# ML estimates (not calculations)

formula; functional; remark; ideal work of separation [J/m²]
Ni(001) on LaInO3(010) (orthorhombic perovskite structure); ML-r2SCAN+rVV10; this method failed a lab check; 2.58
Pt(001) bonded to TaB(111); ML-r2SCAN+rVV10; this method failed a lab check; 5.23
Ru(0001) bonded to Ta2C(01−12); ML-r2SCAN+rVV10; this method failed a lab check; 4.48
CuAu(101) bonded to Sr-terminated SrHfO3(101); ML-r2SCAN+rVV10; this method failed a lab check; 0.97
Mo(110) bonded to Pb-terminated PbTiO3(100); ML-r2SCAN+rVV10; this method failed a lab check; 1.28
Os(0001) bonded to B-terminated MgB2(10−14); ML-r2SCAN+rVV10; this method failed a lab check; 3.56
Cu(001) on TiSi(110) (FeB structure); ML-r2SCAN+rVV10; this method failed a lab check; 2.92
Pd(001) on TaC(110) (rock salt structure); ML-r2SCAN+rVV10; this method failed a lab check; 4.53
NiAl(110) bonded to LaOCl(001); ML-r2SCAN+rVV10; this method failed a lab check; 0.26
CuZn(110) on Zr-ended SrZrO3(010) (orthorhombic perovskite structure); ML-r2SCAN+rVV10; this method failed a lab check; 1.01
Co(0001) bonded to LaGaO3(010); ML-r2SCAN+rVV10; this method failed a lab check; 2.29
Ga(010) on Mg-ended KMgF3(001) (cubic perovskite structure); ML-r2SCAN+rVV10; this method failed a lab check; 0.29
K(110) bonded to LiCl(001); ML-r2SCAN+rVV10; this method failed a lab check; 0.19
Ba(110) on CdF2(111) (fluorite structure); ML-r2SCAN+rVV10; this method failed a lab check; 1.79
RuAl(110) bonded to AlF3(01−12); ML-r2SCAN+rVV10; this method failed a lab check; 0.46
Ag(111) bonded to B-terminated AlB2(0001); ML-r2SCAN+rVV10; this method failed a lab check; 2.24
Pb(111) bonded to N-terminated Ti3AlN(111); ML-r2SCAN+rVV10; this method failed a lab check; 1.33
TiN(001) bonded to LiTaO3(11−20); ML-r2SCAN+rVV10; this method failed a lab check; 1.67
TiN(001) bonded to Nb2O5(100); ML-r2SCAN+rVV10; this method failed a lab check; 1.39
La(001) bonded to AlF3(11−20); ML-r2SCAN+rVV10; this method failed a lab check; 0.99
Ir(001) bonded to Ta2C(01−11); ML-r2SCAN+rVV10; this method failed a lab check; 5.43
Fe(110) bonded to N-terminated Ta2N(−12−11); ML-r2SCAN+rVV10; this method failed a lab check; 3.83
Sb(0001) bonded to V-terminated V3Si(001); ML-r2SCAN+rVV10; this method failed a lab check; 2.02
Cu3Au(111) on Y2Si2O7(111) (thortveitite structure); ML-r2SCAN+rVV10; this method failed a lab check; 0.79